Machine-learning estimates, not calculations

With ML-r2SCAN+rVV10, we obtain for Fe₃C(010)/Ti₂GaN(0001) a separation work of 4.9 J/m2.

Calculations on HoRh(110)/Rh₂P(111) with ML-r2SCAN+rVV10 yield a separation work of 3.1 J/m2.

With ML-r2SCAN+rVV10, we obtain for SnO₂(101)/HfS₃(001) a separation work of 0.3 J/m2.

Calculations on RuAl₂(101)/GeF₂(100) with ML-r2SCAN+rVV10 yield a separation work of 1.8 J/m2.